Properties predicted by machine learning for possibly hypothetical materials:

[ML-DFT (r2SCAN)] monoclinic PuBiO2(O2) (Cm, No. 8): electron effective mass m* = 9.2 mₑ
[ML-r2SCAN+rVV10 with HSE06 band edges] TiO2(100) (P42/mnm)/In2AsP(112) (P-4m2) [zincblende (110)]: valence-band edge of TiO2 above that of In2AsP = -2.58 eV
[ML-PBE0] VCl2 (Fd-3m) (remark: without LO-TO splitting): ω_max(Γ) = 307 cm^-1
[ML-DFT (r2SCAN)] Nb3Ba on amorphous HfO2 (remark: a learned potential made the glass): W_sep (unrelaxed) = 2.20 J m-2